Surrogate-model predictions

At the ML-r²SCAN+rVV10 level, Pmmn Ag3Sn(001)/P3_121 IrGe4(10-11) shows a work of separation of 1.39 J/m².

At the ML-r²SCAN+rVV10 level, P4/nmm TaMoN(001) on Fm-3m CsF(100) (remark: this method failed a lab check: work of separation) shows a work of separation of 0.93 J/m².

According to ML-r²SCAN+rVV10, Ibam Ba2ZnBi2(011)/R-3m NaInSe2(01-12) has a work of separation of 0.78 J/m².

At the ML-r²SCAN+rVV10 level, P6_3/mmc V2AlC(0001)/F-43m AlSb(111)A (remark: this method failed a lab check: work of separation) shows a work of separation of 2.97 J/m².